# Neural-network predictions (not simulated directly)

At the ML-r2SCAN meta-GGA level, Co2AgBi [P4/mmm] shows a CIELAB lightness L* of 79.9.
At the ML-r2SCAN meta-GGA level, La2ScIr4Ti3 [P-4m2] shows a CIELAB lightness L* of 75.1.
At the ML-r2SCAN meta-GGA level, CaTaGe [P-6m2] shows a CIELAB lightness L* of 72.7.
At the ML-r2SCAN meta-GGA level, cubic ScFe [Pm-3m, no. 221] shows a CIELAB lightness L* of 73.1.
According to ML-r2SCAN meta-GGA, tetragonal Mg3FeZr4 [P4/mmm, no. 123] has a CIELAB lightness L* of 80.4.
According to ML-r2SCAN meta-GGA, LaAgBa3 [C2221] has a CIELAB lightness L* of 80.8.
According to ML-r2SCAN meta-GGA, Ba2Ir4AlGe3 [P-4m2] has a CIELAB lightness L* of 75.7.
According to ML-r2SCAN meta-GGA, Zr2NbMn9 [P6/mmm] has a CIELAB lightness L* of 78.9.
At the ML-r2SCAN meta-GGA level, hexagonal SmRhPb [P63/mmc, no. 194] shows a CIELAB lightness L* of 76.0.
At the ML-r2SCAN meta-GGA level, monoclinic Hf2AuGa [P21/m, no. 11] shows a CIELAB lightness L* of 72.7.
At the ML-r2SCAN meta-GGA level, trigonal In7Ga4Hg8Pt21 [P-31m, no. 162] shows a CIELAB lightness L* of 80.2.
According to ML-r2SCAN meta-GGA, tetragonal Sr2Ni4Sb3As [P-4m2, no. 115] has a CIELAB lightness L* of 69.0.